Learned estimates of DFT results for materials that may not exist:

Calculations on tetragonal Zr2Pt2GaSb (I-42d) with ML-r²SCAN shifted to the HSE06 gap yield an onset of direct absorption at 1 per μm of 1.72 eV.
Calculations on BiPO4(10-10)/Sr3GeO(010) with ML-r²SCAN+rVV10 yield an interface dipole of 2.89 eV.